ML estimates for possibly hypothetical materials:

ML-DFT-r2SCAN run on Cr2C (dichromium carbide) (P-3m1) finished: plasma energy = 3.29 eV
ML-DFT-r2SCAN run on Ag3OsCu2 (P-3m1) finished: r2SCAN plasma frequency = 5.24 eV
ML-DFT-r2SCAN run on Ni13Si2 (P-1) finished: plasma energy = 3.78 eV
ML-DFT-r2SCAN run on Mg2Ag7Ga3 (P-3m1) finished: plasma energy = 6.74 eV
ML-DFT-r2SCAN run on Ca4GaGe (C2/c) finished: plasma energy = 2.21 eV
ML-DFT-r2SCAN run on BaRu2Zn2 (I4/mmm) finished: plasma energy = 3.06 eV
ML-DFT-r2SCAN run on SrCo2Cu (R-3m) finished: plasma energy = 4.03 eV
ML-DFT-r2SCAN run on ordered Ta2.5Nb2.5Rh (C2/m) finished: plasma energy = 3.99 eV